Estimated by a model fitted to DFT

estimated r²SCAN+rVV10 predicts that the CaZnF4(101)/Ba3Nb2O8(01-12) interface has a work of separation of 1 J m⁻². estimated r²SCAN+rVV10 predicts that the Ti2AlC(0001)/SrSi6N8(010) interface (remark: this method failed a lab check: work of separation) has a work of separation of 3.6 J m⁻². estimated r²SCAN+rVV10 predicts that the cubic La2O3(110)/BaSrTi2O6(100) [perovskite (110)] interface has a work of separation of 1.4 J m⁻². estimated r²SCAN+rVV10 predicts that Fe(110)/B-terminated TaB2(0001) (remark: this method has passed no lab check, and failed one on pairs that react) has a work of separation of 4.4 J m⁻². estimated r²SCAN+rVV10 gives the SnS2(0001)/hexagonal GaN(0001)B interface a work of separation of 0.6 J m⁻². estimated r²SCAN+rVV10 predicts that Hf(0001) on SrHfO3(001) (orthorhombic perovskite structure) (remark: this method failed a lab check: a work of adhesion's change between two substrates) has a work of separation of 2.2 J m⁻². estimated r²SCAN+rVV10 gives the ErSb(100)/PbF2(111) interface (remark: this method failed a lab check: work of separation) a work of separation of 0.9 J m⁻². estimated r²SCAN+rVV10 predicts that the ZnGa2Te4(001)/FeAs2(101) interface has a work of separation of 1.2 J m⁻². estimated r²SCAN+rVV10 predicts that the Co2MnSn(111)/Ta(110) interface has a work of separation of 5 J m⁻². estimated r²SCAN+rVV10 predicts that the Nb3Si(110)/TbHg(110) interface has a work of separation of 3 J m⁻². estimated r²SCAN+rVV10 gives the V2O5(001)/SrBiO3(011) interface a work of separation of 0.7 J m⁻². estimated r²SCAN+rVV10 gives Hf(0001)/LiTaO3(10−10) (remark: this method failed a lab check: a work of adhesion's change between two substrates) a work of separation of 2.7 J m⁻². estimated r²SCAN+rVV10 gives the VB(010)/cubic CuI(110) interface (remark: this method failed a lab check: work of separation) a work of separation of 2 J m⁻². estimated r²SCAN+rVV10 gives the Cr3C2(001)/Si(111) interface (remark: this method failed a lab check: work of separation) a work of separation of 3.4 J m⁻². estimated r²SCAN+rVV10 predicts that Na(110)/N-terminated Ta2N(−12−11) (remark: this method has passed no lab check, and failed one on pairs that react) has a work of separation of 1.1 J m⁻². estimated r²SCAN+rVV10 gives the Cr2AlC(10-10)/SrMg(100) interface a work of separation of 1.9 J m⁻². estimated r²SCAN+rVV10 gives the Cr3C2(001)/LaMg2(111) interface a work of separation of 3 J m⁻². estimated r²SCAN+rVV10 predicts that the NbAs(101)/Be(0001) interface has a work of separation of 2.6 J m⁻². estimated r²SCAN+rVV10 predicts that the CuAu(110)/Al(110) interface has a work of separation of 2.6 J m⁻². estimated r²SCAN+rVV10 predicts that the hexagonal GaN(0001)A/hexagonal ZnS(10-10) interface has a work of separation of 1.1 J m⁻². estimated r²SCAN+rVV10 gives the Mo(110)/V3Ge(110) interface a work of separation of 5.4 J m⁻². estimated r²SCAN+rVV10 predicts that the LaRh(111)/NbO(100) interface has a work of separation of 2.7 J m⁻². estimated r²SCAN+rVV10 predicts that Fm-3m Au(110) on P-3m1 Zr5Te6(10-11) has a work of separation of 1.6 J m⁻². estimated r²SCAN+rVV10 gives the Ir(111)/PtCoO2(11-20) interface a work of separation of 2.9 J m⁻². estimated r²SCAN+rVV10 predicts that the Y5Si3(0001)/VTc(111) interface has a work of separation of 3.7 J m⁻². estimated r²SCAN+rVV10 gives the hexagonal Co(0001)/AlB2-type YSi2(10-11) interface a work of separation of 3.3 J m⁻². estimated r²SCAN+rVV10 gives the Rb2Se(111)/YScO3(110) interface a work of separation of 0.8 J m⁻². estimated r²SCAN+rVV10 gives Cmcm SrSn(111) on P6/mmm ThNi2(10-11) a work of separation of 1.6 J m⁻². estimated r²SCAN+rVV10 predicts that Fm-3m MgO(100) on R-3m Ba2NF(10-14) has a work of separation of 0.7 J m⁻². estimated r²SCAN+rVV10 predicts that the LiPb(10-11)/Pa(110) interface has a work of separation of 2.7 J m⁻². estimated r²SCAN+rVV10 gives Pnma PtGe(001) on Pm-3m BaSnO3(100) (remark: this method failed a lab check: work of separation) a work of separation of 1.5 J m⁻². estimated r²SCAN+rVV10 predicts that Fm-3m CrN(100) on Fm-3m PbTe(100) has a work of separation of 0.7 J m⁻².